{"compound": "CuAu₃(111)/hexagonal CdSe(101̄0) contact", "method": "ML-r2SCAN+rVV10 with HSE06 band edges", "remark": "this method failed a lab check", "p-type Schottky barrier height [eV]": 1.17}
{"compound": "Ag(110)/Bi₂Te₃(0001) contact", "method": "ML-r2SCAN+rVV10 with HSE06 band edges", "remark": "this method failed a lab check", "p-type Schottky barrier height [eV]": 1.03}